Surrogate-model predictions

Calculations on Im-3m Ta(100) on Fm-3m Xe(110) with estimated r2SCAN+rVV10 (remark: this method failed a lab check: work of separation) yield a work of separation of 0.21 J/m².
With estimated r2SCAN+rVV10, we obtain for tetragonal CaMoO4(001) with a cubic SrO(100) overlayer a work of separation of 0.72 J/m².
Calculations on a Ni(001) coating on Mo-ended MoB2(0001) (rhombohedral MoB2 type) with estimated r2SCAN+rVV10 (remark: this method has passed no lab check, and failed one on pairs that react) yield a work of separation of 5.13 J/m².
With estimated r2SCAN+rVV10, we obtain for trigonal BaZnO2(0001) with a rhombohedral Al4C3(0001) overlayer a work of separation of 1.23 J/m².